Provenance: each value below was estimated by a machine-learned model emulating the named method, and none was calculated or measured. Some random noise has been added.

Note on a layer of Rh(111) on a substrate of MgF2(101) with chlorine at 1/3 monolayer coverage sandwiched between them (remark: not checked against measurements): relaxed film-substrate work of separation with ML-estimated DFT-r2SCAN is 0.2 J m-2.
ML-estimated r²SCAN+rVV10 predicts the film-substrate work of separation (including relaxation, with the impurity remaining on the surface where it is more stable) for Cd(0001) on B-terminated ZrB2(0001) with fluorine at 1/4 monolayer coverage trapped beneath the film (remark: this method has passed no lab check, and failed one on pairs that react) to be 1.89 J m-2.
Based on ML-estimated DFT-HSE06, the interstitial detachment energy (cost of moving the added interstitial far from the cluster, all species neutral) for one platinum atom in an interstitial position added to a single Bi4V defect in elemental silicon is estimated at about 0.60 eV.
Checked the ML-estimated DFT-r2SCAN segregation energy (final minus initial energy as the dopant leaves the semiconductor interior for the best interface site) for a single aluminum interstitial at the SiGe(110) face beneath a layer of Cr (remark: an idealized interface) and got -2.80 eV.
As for zirconium at a substitutional site neighboring interstitial vanadium in Ge (germanium), the binding energy (positive if they attract) (between neutral defects) with ML-estimated DFT-HSE06 comes out at 1.7 eV.
In this work, the complex binding energy for neutral defects (energy released on pairing) for a complex of a gold interstitial and a barium-for-germanium substitution in zincblende Si0.5Ge0.5 (chemically ordered alloy) at the ML-estimated DFT-HSE06 level is about 2.4 eV.
